the ($\bar{1}$11) MgSr$_3$Te$_8$Zn$_4$ surface in P1, #1 was studied in ML-r2SCAN meta-GGA, where its ionization potential equals 5.2 eV.
Within ML-r2SCAN meta-GGA, CsDyIn$_2$KO$_4$ in P2$_1$/m, #11 is found to have a hole mass of 1.3 m_e.
Sr0.5Pb0.5SnO3/K0.5Ag0.5Ta0.75Sb0.25O3 on BaZr0.5Ti0.5O3(001) was studied in an ML model of a dielectric-dependent hybrid with spin–orbit coupling (remark: this method failed a lab check), where its electron barrier from the first layer into the second equals 0.1 eV.
The Sn–In exchange defect in In$_{11}$Sn in P6/mmm, #191 (charge: 0) was studied in ML-r2SCAN meta-GGA, where its energy to exchange two nearby atoms equals 0.0 eV.
Na$_2$S(111) (Fm$\bar{3}$m) covered by MoO$_2$(10$\bar{1}$) (P2$_1$/c) was studied in ML-r2SCAN+rVV10 with HSE06 band edges (remark: this method failed a lab check), where its electron barrier equals 2.9 eV.
Within ML-r2SCAN meta-GGA, Na$_3$NiRh$_3$S$_8$ in R$\bar{3}$m, #166 is found to have a mean electron mass of 0.6 electron masses.
S16H12Cl2CoN8 in P-1 was studied in ML-r2SCAN+rVV10 and HSE06, where its static permittivity equals 5.5.
RbHgTaBr6 in P-31c was studied in ML-r2SCAN+rVV10, where its hole mass equals 7 m_e.
Within ML-r2SCAN+rVV10, Pm-3m TbZn(111) on P63/mmc Pt2B(0001) (remark: this method failed a lab check) is found to have a work of separation of 3.9 J/m².
Sb$_2$Se$_4$Si in P4$_2$/m, #84 was studied in ML-r2SCAN+rVV10, where its estimated band gap equals 1.3 eV.
Ba$_2$Ca$_5$Ge$_5$Sr$_3$ in Pnma, #62 (T = 300 K) was studied in ML-r2SCAN meta-GGA, where its isotopically pure lattice thermal conductivity equals 1.0 W/(m K).
Zr2AgGe2 in P4/mbm was studied in ML-r2SCAN meta-GGA, where its bulk modulus equals 127 GPa.
Within ML-r2SCAN meta-GGA, the (170) surface of Ba2AlGe in Cmcm is found to have a work function of 2.1 eV.
the junction between In$_{0.1875}$Ga$_{0.8125}$As$_{0.625}$Sb$_{0.375}$ and Si$_{0.625}$Ge$_{0.25}$Sn$_{0.125}$ grown on GaAs(110) was studied in ML-HSE06 with spin–orbit coupling (remark: this method failed a lab check), where its hole barrier from the first layer into the second equals 0.3 eV.
Within ML-r2SCAN+rVV10, Fd-3m Ge(100) on I41/amd ScPO4(100) (remark: this method failed a lab check) is found to have a work of separation of 0.6 J/m².
V-terminated A15-type V$_3$Si(001) covered by Ni(001) was studied in ML-r2SCAN+rVV10 (remark: this method failed a lab check), where its work of separation equals 4.9 J/m².